amorphous Mo oxynitride with 67% N; ML-r2SCAN with HSE06's shift (remark: a learned potential made the glass; this method failed a lab check); predicted Tauc bandgap E_g 2.68 eV
CaSnCdF₆ (P3̄1c); ML-r2SCAN+U; electron effective mass m* 0.70 m_0
LiP (P21/c), (10-1) surface; ML-r2SCAN meta-GGA; surface energy per unit area 0.48 J/m²
VRuBe₄ (F4̄3m), Be and Ru on each other's sites, charge: 0; ML-r2SCAN meta-GGA; defect formation energy E_form of a closely spaced antisite pair 1.34 eV
TaZr gate electrode on Al₂O₃; ML-r2SCAN meta-GGA (remark: a learned potential made the glass); ideal work of separation with unrelaxed surfaces 3.48 J/m²
amorphous silicon strontium yttrium oxynitride (Sr/(Si+Sr+Y) = 0.08, Y/(Si+Sr+Y) = 0.07, N/(N+O) = 0.25); an ML model of a learned potential; density 2.86 g cm⁻³
Mg on GaP(110); ML-r2SCAN meta-GGA; interface energy -0.09 J/m²
CH₂OF (P2₁); ML-r2SCAN+rVV10; electron effective mass m* 3.6 m_0
C14H6N4O7 (P21); ML-HSE06 hybrid DFT; predicted bandgap 2.59 eV
YSc₂Ir₉ (R3̄m); ML-r2SCAN meta-GGA; room-temperature resistivity 114 μΩ-cm
SrSm₂Te₄ (Pnma), Sr and Sm on each other's sites, charge: 0; ML-r2SCAN+rVV10; defect formation energy E_form of a closely spaced antisite pair 0.57 eV
In0.1875Ga0.8125As/In0.625Ga0.375As on InP(110); ML-HSE06 with spin–orbit coupling (remark: this method failed a lab check); VBO (first layer relative to the second layer) 0.04 eV
YSb gate electrode on HfO₂; ML-r2SCAN meta-GGA (remark: a learned potential made the glass; this method failed a lab check); gate electrode EWF 3.42 eV
ThCo₂Si₂ (I4/mmm), (101) surface plane; ML-RPBE; ΔE_H (RPBE) -0.43 eV
monolayer InSe supported on Ti₃C₂Cl₂; ML-r2SCAN+rVV10 with HSE06 band edges (remark: this method failed a lab check); electron Schottky barrier 0.56 eV
monolayer Bi₂Te₃ supported on Cd(0001); ML-r2SCAN+rVV10; work of separation without relaxation 0.47 J/m²
Ta₃TiV₈Cd₂C₃ (I4/mcm); ML-r2SCAN meta-GGA; plasma frequency ω_p 1.86 eV
CaScGa3Ni2Ge4 (P-3m1); ML-r2SCAN meta-GGA; plasma frequency ω_p 3.83 eV
YGa2N3 (Cmc21), (110) surface, from the bulk band edges; ML-r2SCAN meta-GGA; ionization potential 4.49 eV
Ti₂Ni₅Cu (I4/mmm), (100) surface plane; ML-r2SCAN meta-GGA; E_vac − E_F 4.60 eV
Sr₂Al₄PoTe₇ (C2); ML-r2SCAN+rVV10; predicted bandgap 2.01 eV
ZnAl₂SnO₆ (R3m), (101̄7) surface plane; ML-r2SCAN meta-GGA; surface energy per unit area 1.52 J/m²
BaBe₅Si₃N₈ (Fmm2); ML-r2SCANh; low-frequency dielectric constant 10.8
CdGa2S4 (I-4), S on Cd's site; ML-DD-RSH-CAM (remark: further charges may be stable); (+/0) donor level above the valence band 1.17 eV
amorphous Ti42Au40Hf18 oxide; ML-r2SCAN+rVV10 (remark: a learned potential made the glass); Young modulus 92 GPa
TiCu10Si4NiTeS15 (P213); ML-r2SCANh; low-frequency dielectric constant 10.1
Fm-3m Al(100) on P4/nmm PrOBr(001); ML-r2SCAN+rVV10 with HSE06 band edges (remark: this method failed a lab check; 4f levels left out); electron Schottky barrier 1.88 eV
SrHfO₃/LaGa₀.₂₅Sc₀.₇₅O₃ heterostructure (substrate: BiScO₃(001)); an ML model of a dielectric-dependent hybrid with spin–orbit coupling (remark: this method failed a lab check); CBO (second layer relative to the first layer) 0.46 eV
SrSnO3/NaTa0.5Sb0.5O3 on PbTiO3(001); an ML model of a dielectric-dependent hybrid with spin–orbit coupling (remark: this method failed a lab check); VBO (first layer relative to the second layer) -0.08 eV
Gd₃Ga₅SnO₁₄ (P321), point defect V_Ga⁰, Ga-rich growth conditions; ML-r2SCAN meta-GGA; formation energy 8.79 eV
CaIn₂Ta₂(PO₄)₆ (Cm); ML-HSE06 hybrid DFT; predicted bandgap 5.18 eV
amorphous Ni72Al12Zr16; ML-r2SCAN meta-GGA (remark: a learned potential made the glass; the modulus is about 15% above a fully relaxed glass's); Young modulus 120 GPa